{"compound": "GaN channel with an a-B2Ge2O7 dielectric", "method": "ML-r2SCAN with hybrid band edges", "remark": "a learned potential made the glass; this method failed a lab check", "conduction-band offset (B2Ge2O7 minus GaN) [eV]": 2.39}
{"compound": "amorphous Ca0.7Ti0.3O1.3 on GaN", "method": "ML-r2SCAN with hybrid band edges", "remark": "a learned potential made the glass; this method failed a lab check", "conduction-band offset (Ca0.7Ti0.3O1.3 minus GaN) [eV]": 1.56}